Surrogate-model predictions

Q: What does estimated HSE06 hybrid DFT give for the Li-Cu pair (Liᵢ–Cuᵢ) in low quartz (SiO₂) (remark: shallow levels aren't counted)?
A: The E(2-/0) - E_VBM is 7.76 eV.

Task: estimate the surrogate HSE06 hybrid DFT result for the Cl-Ag pair (Clᵢ–Ag_Si) in diamond cubic Si in Fd3̄m, #227 (remark: shallow levels aren't counted).
Answer: E(-/0) - E_VBM 0.9 eV

Q: What does ML-HSE06 hybrid DFT give for the P-Mg pair (PAl–MgAl) in rhombohedral LaAlO₃ (remark: shallow levels aren't counted)?
A: The E(-/+) - E_VBM is 4.54 eV.

Task: estimate the ML-predicted HSE06 hybrid DFT result for the Zn-Br pair (ZnSc–BrO) in cubic Sc₂O₃ in Ia3̄, #206 (remark: shallow levels aren't counted).
Answer: E_CBM - E(0/+) 4.77 eV

Task: estimate the ML-predicted HSE06 hybrid DFT result for the N-Mg pair (Nᵢ–Mg_C) in 4H-SiC.
Answer: binding energy (energy cost of separating the pair) for (Mg_C–Nᵢ)⁺ formed from Mg_C⁺ + Nᵢ⁰ 2.42 eV

Q: What does surrogate HSE06 hybrid DFT give for the vacancy-Cd pair (VIn–CdIn) in InGaZnO₄ in P2/m, #10 (ordered alloy) (remark: shallow levels aren't counted)?
A: The E(4-/3-) - E_VBM is 2.07 eV.

Q: What does ML-predicted HSE06 hybrid DFT give for Fe on Al's site next to Sb on Al's site in alpha-Al2O3 in R-3c?
A: The binding energy (energy cost of separating the pair) for (Fe_Al–Sb_Al)³⁺ formed from Fe_Al⁺ + Sb_Al²⁺ is -0.76 eV.

Task: estimate the surrogate r2SCAN meta-GGA result for Feᵢ diffusion in SnO in P4/nmm, #129 (tetragonal, charge state 0).
Answer: migration barrier 0.64 eV

Q: What does ML-predicted HSE06 hybrid DFT give for S on O's site next to interstitial K in monoclinic HfO2 in P21/c?
A: The binding energy (energy cost of separating the pair) for Fermi level at the host's own trapped hole's level is -1.71 eV.

Q: What does ML-HSE06 hybrid DFT give for the Te-La pair (TeO–LaY) in cubic Y₂O₃ (remark: shallow levels aren't counted)?
A: The E(-/0) - E_VBM is 5.31 eV.

Q: What does ML-HSE06 hybrid DFT give for the K-Mo pair (Kᵢ–Mo_Ga) in beta-Ga₂O₃ in C2/m, #12 (remark: shallow levels aren't counted)?
A: The E_CBM - E(2+/3+) is 2.49 eV.

Task: estimate the ML-predicted HSE06 hybrid DFT result for the F-B pair (FO–BGe) in rutile GeO₂.
Answer: binding energy (energy cost of separating the pair) for neutral defects 4.25 eV

Task: estimate the ML-predicted HSE06 hybrid DFT result for Be on Ga's site next to interstitial Co in wurtzite GaN in P63mc (remark: shallow levels aren't counted).
Answer: E(0/+) - E_VBM 2.07 eV

Task: estimate the estimated HSE06 hybrid DFT result for F on N's site next to Sr on B's site in h-BN in P63/mmc (remark: shallow levels aren't counted).
Answer: E(2-/-) - E_VBM 5.47 eV

Q: What does surrogate HSE06 hybrid DFT give for the complex formed by a substitutional vanadium impurity at the Si site and a substitutional vanadium impurity at the Si site in zincblende SiGe (ordered alloy) (remark: shallow levels aren't counted)?
A: The E(-/0) - E_VBM is 0.71 eV.

Task: estimate the estimated HSE06 hybrid DFT result for P on Mo's site next to Zr on Mo's site in 2H-MoS2 in P63/mmc.
Answer: binding energy (energy cost of separating the pair) for neutral defects 0.54 eV

Task: estimate the surrogate HSE06 hybrid DFT result for the Fe-Sc pair (Feᵢ–Sc_Al) in wurtzite AlN (remark: shallow levels aren't counted).
Answer: E(+/2+) - E_VBM 1.19 eV

Task: estimate the ML-HSE06 hybrid DFT result for O on P's site next to Ta on In's site in zinc-blende InP in F-43m.
Answer: binding energy (energy cost of separating the pair) for (O_P–Ta_In)⁰ formed from O_P⁰ + Ta_In⁰ 0.66 eV

Q: What does surrogate HSE06 hybrid DFT give for S on O's site next to Ta on Sn's site in rutile SnO2 in P42/mnm?
A: The binding energy (energy cost of separating the pair) for (S_O–Ta_Sn)⁺ formed from S_O⁰ + Ta_Sn⁺ is -0.14 eV.

Q: What does ML-estimated r2SCAN meta-GGA give for In migration by the interstitial mechanism in ZnSe in F-43m (zinc-blende, charge +1)?
A: The migration barrier is 1 eV.

Task: estimate the ML-estimated HSE06 hybrid DFT result for the F-Co pair (Fᵢ–Coᵢ) in rutile TiO₂ in P4₂/mnm, #136 (remark: shallow levels aren't counted).
Answer: E(3+/4+) - E_VBM 0.35 eV

Task: estimate the ML-r2SCAN meta-GGA result for Caᵢ diffusion in HfZrO₄ in Pc, #7 (ordered ferroelectric, charge state +2).
Answer: migration barrier 2.2 eV

Task: estimate the ML-HSE06 hybrid DFT result for Taᵢ diffusion in GaAs in F4̄3m, #216 (zinc-blende, charge state +2).
Answer: migration barrier 1.88 eV

Task: estimate the ML-r2SCAN meta-GGA result for the I–vacancy pair moving on the N sublattice in TiN in Fm3̄m, #225 (rock-salt).
Answer: migration barrier 3.92 eV